# Neural-network predictions for materials that may not exist (not calculations)

Crystal, Symmetry, Method, Static dielectric constant
BaF₄STi, "Pca2₁, no. 29", ML-HSE06, 13.8
hafnium titanium nitride (Hf₂TiN₄), "R-3m, no. 166", ML-r2SCANh, 102
manganese titanium tin oxide (MnTi₆SnO₁₆), "Cmm2, no. 35", ML-r2SCAN+U and HSE06, 74
zirconium nickel ruthenium arsenide (Zr₂NiRuAs₂), "I-42d, no. 122", ML-r2SCAN, 26.8
CoFeCrO4, Imma, "ML-r2SCAN+U, with HSE06's ε∞", 11.3
bismuth lanthanum oxide (BiLaO₃), "C2/c, no. 15", ML-HSE06, 20.1
CF₆N₂Zr₂, "P4/mbm, no. 127", ML-r2SCAN, 9.5
Ga₂HAsO₄·6H₂O, "Cc, no. 9", ML-r2SCAN, 5.37